Crystal, Symmetry, Theory, G [GPa]
La2Sc2Zn7In4Ga, P-3m1, ML-r2SCAN meta-GGA, 42.8
Er3CBr5, C2/m, ML-r²SCAN+rVV10, 17.3
calcium molybdenum oxide (Ca2MoO5), P2_1/c, ML-r2SCAN meta-GGA, 43.1
Mn3Ga5Pt4W2Au6, P4/mmm, ML-r2SCAN meta-GGA, 35.1
nickel zinc nitride (Ni3Zn2N), Cmmm, ML-r2SCAN meta-GGA, 56
Li4ZrTiN4, P1, ML-r2SCAN meta-GGA, 72
Zr-Pd-Ga compound ZrPdGa2, Cmcm, ML-r2SCAN meta-GGA, 61
RbS2I2, P-1, ML-r²SCAN+D4, 4.80
Sc2As, P63mc, ML-r2SCAN meta-GGA, 48.7
Sc2MnAgWAuO8, P2/c, ML-r²SCAN+rVV10, 42.7
Fe3Co2Be, P4/mmm, ML-r2SCAN meta-GGA, 105
Li2ZnGeSe4, Pc, ML-r²SCAN+rVV10, 17.3